Estimates from a network trained on simulations for known or invented materials:

Within ML-r²SCAN+rVV10, NbO2Cl (space group Cmcm) (at T = 300 K) is found to have a 4ph percentage of the scattering rate of heat-carrying modes of 13.4.

Within ML-DFT-r2SCAN, Ga5Bi3O12 (space group Ia-3d) (at T = 300 K) is found to have a 4ph percentage of the scattering rate of heat-carrying modes of 15.5.

Within ML-r²SCAN+rVV10, Cu2Ra5Se2O4 (space group P-42c) (at T = 300 K) is found to have a 4ph percentage of the scattering rate of heat-carrying modes of 11.4.

Mg5Sc2GeO8 (space group P21) (at 300 K) was studied in ML-DFT-r2SCAN, where its 4ph percentage of the scattering rate of heat-carrying modes equals 6.8.

Within ML-r²SCAN+U, YVS2O8 (space group C2/m) (at T = 300 K) is found to have a 4ph percentage of the scattering rate of heat-carrying modes of 17.3.

Within ML-r²SCAN+rVV10, MnNa2O2 (space group Ibam) (at T = 300 K) is found to have a 4ph percentage of the scattering rate of heat-carrying modes of 13.9.

Within ML-DFT-r2SCAN, Sc2FeC2 (space group I4/mmm) (at 300 K) is found to have a 4ph percentage of the scattering rate of heat-carrying modes of 5.21.

Cr4Co3LuO12 (space group Im-3) (at T = 300 K) was studied in ML-r²SCAN+U, where its 4ph percentage of the scattering rate of heat-carrying modes equals 11.2.

Within ML-DFT-r2SCAN, Mg6Bi2PN (space group Fm-3m) (at 300 K) is found to have a 4ph percentage of the scattering rate of heat-carrying modes of 11.5.

PdF4 (space group Fdd2) (at T = 300 K) was studied in ML-DFT-r2SCAN, where its 4ph percentage of the scattering rate of heat-carrying modes equals 14.9.

Ba2MnO3F (space group P4/nmm) (at 300 K) was studied in ML-r²SCAN+U, where its 4ph percentage of the scattering rate of heat-carrying modes equals 8.7.

Within ML-DFT-r2SCAN, IrTiCdO6 (space group P312) (at T = 300 K) is found to have a 4ph percentage of the scattering rate of heat-carrying modes of 9.4.

Within ML-DFT-r2SCAN, AlNdO3 (space group Pnma) (at T = 300 K) is found to have a 4ph percentage of the scattering rate of heat-carrying modes of 5.31.

Within ML-DFT-r2SCAN, AlYN2 (space group I-42d) (at T = 300 K) is found to have a 4ph percentage of the scattering rate of heat-carrying modes of 3.60.

ScN5 (space group P21/m) (at T = 300 K) was studied in ML-DFT-r2SCAN, where its 4ph percentage of the scattering rate of heat-carrying modes equals 20.9.

Within ML-r²SCAN+U, W2InNaO8 (space group C2/c) (at T = 300 K) is found to have a 4ph percentage of the scattering rate of heat-carrying modes of 6.8.